Machine-learning estimates, not calculations

| Formula | Space group | System | Theory | Result |
|---|---|---|---|---|
| 4H-SiC | - | Co atom at an interstitial site in charge state +1 | surrogate HSE06 | energy barrier for diffusion (excluding formation) 2.29 eV |
| zinc-blende GaP | - | interstitial Sn atom in the +4 charge state | estimated HSE06 | rate-limiting migration barrier 2.03 eV |
| Sc2O3 | - | B(i), q = -1, bixbyite | ML-estimated r2SCAN | diffusion barrier 2.02 eV |
| YF3 | - | W_int in charge state 0, orthorhombic | estimated r2SCAN | hopping barrier for long-range diffusion 1.27 eV |
| zinc-blende ZnTe | - | Au(i) with charge +1 | ML-estimated r2SCAN | activation energy for migration 0.37 eV |
| LiTaO3 | R3c | interstitial Nb in the +2 charge state, rhombohedral | surrogate r2SCAN | migration barrier 2.46 eV |
| Al2O3 | - | Fe_Al bound to a nearest-neighbour Al vacancy in charge state -4, θ-phase | ML-predicted HSE06 | rate-limiting migration barrier 2.42 eV |
| Si2N2O | - | Mo on interstitial sites carrying total charge +3, orthorhombic | ML-predicted r2SCAN | activation energy for migration 0.9 eV |
| GaSb | - | -1 state of mobile interstitial F, zinc-blende | ML-estimated r2SCAN | energy barrier for diffusion (excluding formation) 0.95 eV |
| zinc-blende CdTe | - | N atom at an interstitial site in charge state +1 | surrogate HSE06 | hopping barrier for long-range diffusion 1 eV |
| BAs | - | Bi interstitial [+1], zinc-blende | ML-estimated r2SCAN | rate-limiting migration barrier 1.81 eV |
| Y3Al5O12 | Ia-3d | +1 state of Ta_int, garnet | ML-r2SCAN | migration enthalpy 1.27 eV |
| AlN | P63mc | vacancy-mediated Cd diffusion, wurtzite, on Al's site, paired with a vacancy of Al, charge -4 | ML-r2SCAN | migration barrier 2.4 eV |
| HfSiO4 | I41/amd | P migration by the interstitial mechanism, zircon-type, charge +3 | estimated r2SCAN | migration barrier 1.75 eV |
| GeO2 | P3121 | Se migration by the interstitial mechanism, α-quartz, charge +2 | ML-predicted r2SCAN | migration barrier 1.06 eV |
| ZrO2 | P42/nmc | C_int in the +2 charge state, tetragonal | ML-predicted HSE06 | long-range migration barrier 1.33 eV |
| BN | F-43m | iodine migration by the interstitial mechanism, zinc-blende, charge -1 | ML-predicted HSE06 | migration energy 2.72 eV |
| Si | - | mobile interstitial Co in the +2 charge state, diamond-cubic | estimated HSE06 | activation energy for migration 0.69 eV |
| TiSi2 | - | Sn_Si bound to a nearest-neighbour Si vacancy, C54 | ML-r2SCAN | activation energy for migration 1.36 eV |
| La2O3 | - | diffusing Se interstitials with charge -2, hexagonal | ML-predicted r2SCAN | activation energy for migration 0.97 eV |
| Y2O3 | Ia-3 | Cl_O with a neighbouring V_O [+3], bixbyite | ML-predicted HSE06 | long-range migration barrier 1.78 eV |
| bulk 2H-tungsten(IV) selenide | - | vanadium interstitial migration, +1 charge state | ML-predicted DFT (r2SCAN) | migration barrier 1.14 eV |
| ZnSe | - | interstitial Pt atoms with charge +1, zinc-blende | surrogate r2SCAN | hopping barrier for long-range diffusion 0.37 eV |
| polar orthorhombic HfO2 | - | diffusing Fe interstitials, q = +1 | ML-HSE06 | migration barrier 2.13 eV |